ML estimates for real and hypothetical materials (not first-principles results)

ScPt4Cu5 (P4/mmm) by ML-DFT (r2SCAN) => lowest plasmon excitation energy 16.3 eV